Learned estimates of DFT results for materials that may not exist

amorphous Al65Ti18Hf17 oxide / ML-r²SCAN+rVV10 (remark: a learned potential made the glass) / average bond length d_avg 1.903 Å
a-Al25Ge22Se53 / ML-r²SCAN+rVV10 (remark: a learned potential made the glass) / average bond length d_avg 2.409 Å
amorphous Hf55Al45 oxynitride with 48% N / ML-r²SCAN+rVV10 (remark: a learned potential made the glass) / average bond length d_avg 2.025 Å
amorphous Ti47Y32Hf11Zr10 oxide / ML-r²SCAN+rVV10 (remark: a learned potential made the glass) / average bond length d_avg 2.116 Å
a-Al0.56La0.33Ca0.11O1.445 / ML-r²SCAN+rVV10 (remark: a learned potential made the glass) / average bond length d_avg 2.167 Å
a-Ga0.61Sr0.39O1.305 / ML-r²SCAN+rVV10 (remark: a learned potential made the glass) / average bond length d_avg 2.206 Å
a-Se69Si4Te27 / ML-r²SCAN+rVV10 (remark: a learned potential made the glass) / average bond length d_avg 2.487 Å
B26Co27Fe47 metallic glass / ML-r2SCAN (remark: a learned potential made the glass) / average bond length d_avg 2.418 Å
a-Al0.85Nb0.08Si0.07O1.615 / ML-r²SCAN+rVV10 (remark: a learned potential made the glass) / average bond length d_avg 1.819 Å
amorphous Y50Si42Mg8 oxide / ML-r²SCAN+rVV10 (remark: a learned potential made the glass) / average bond length d_avg 2.083 Å
a-Ge0.54B0.27La0.13Bi0.06O1.77 / ML-r²SCAN+rVV10 (remark: a learned potential made the glass) / average bond length d_avg 1.900 Å
Fe7Hf12W81 metallic glass / ML-r2SCAN (remark: a learned potential made the glass) / average bond length d_avg 2.902 Å
Ba3Ir36Ni61 metallic glass / ML-r2SCAN (remark: a learned potential made the glass) / average bond length d_avg 2.609 Å
a-B45C37Ni18 (mass density 3.014 g cm⁻³) / ML-r²SCAN+rVV10 (remark: a learned potential made the glass) / average bond length d_avg 1.731 Å
a-Zr0.31Ta0.25Hf0.25Al0.19O2.03 / ML-r²SCAN+rVV10 (remark: a learned potential made the glass) / average bond length d_avg 2.040 Å
a-ZrLaHfOxNy (Zr:La:Hf = 42:39:19, O:N = 79:21) / ML-r²SCAN+rVV10 (remark: a learned potential made the glass) / average bond length d_avg 2.287 Å